Read every value below as a machine-learned estimate of what the stated method would give, not as a calculation or measurement. Some random noise has been added.

The entry for the ZrW2/silicon(100) heterointerface hosting a substitutional As atom (remark: an idealized interface) records the estimated r2SCAN bulk-to-interface transfer energy (dopant energy at the best interface site minus that in the semiconductor) as -0.76 eV.
Density functional theory with estimated r2SCAN puts the segregation energy per atom (most stable interface position minus a position inside the semiconductor) for Hf at an interstitial site in the interfacial region of amorphous lutetium oxide/germanium(100) (remark: an idealized interface; a learned potential made the glass) at -6.1 eV.
As for the silver (fcc)/germanium(110) interface with interstitial vanadium (remark: an idealized interface), the interfacial segregation energy with estimated r2SCAN comes out at about -1.63 eV.
Estimated r2SCAN predicts the segregation energy per atom (most stable interface position minus a position inside the semiconductor) for an interstitial Cr atom at the buried interface of chromium-covered silicon(100) (remark: an idealized interface) to be -2.38 eV.
[estimated r2SCAN] The segregation energy (minimum dopant energy over interface sites minus its energy within the semiconductor) for vanadium at an interstitial site placed at the zirconium disilicide (C49)-on-germanium(111) interface (remark: an idealized interface) is -2.0 eV.
With exchange and correlation described by estimated r2SCAN, the dopant segregation energy (best interface site relative to the semiconductor interior, negative if the interface is preferred) for an interstitial Nb atom where iridium (fcc) meets silicon(100) (remark: an idealized interface) is -2.4 eV.
For a system consisting of one Cl atom in an interstitial position in the interfacial region of silver/germanium(110) (remark: an idealized interface), the estimated r2SCAN segregation energy (minimum dopant energy over interface sites minus its energy within the semiconductor) is -1.4 eV.
The solute segregation energy (energy with the dopant at its preferred interface site less that with it in the semiconductor) that estimated r2SCAN assigns to an interstitial Co atom at the interface that germanium(100) forms with amorphous TiZrO4 (remark: an idealized interface; a learned potential made the glass) is about -1.0 eV.
With the estimated r2SCAN functional, the segregation energy (final minus initial energy as the dopant leaves the semiconductor interior for the best interface site) for Ga substituting for Si at the interface that silicon(100) forms with ZrRh3 (remark: an idealized interface) works out to -0.3 eV.
According to estimated r2SCAN, the interface segregation energy (lowest-energy interface site minus semiconductor bulk site) for interstitial vanadium at the amorphous silica/silicon(100) interface (remark: an idealized interface; a learned potential made the glass) equals 0.2 eV.
This section concerns Zn at an interstitial site at an interface site in the lanthanum/silicon(100) stack (remark: an idealized interface), whose minimum segregation energy (interface minus semiconductor interior, at the most favourable site) in estimated r2SCAN is -2.5 eV.
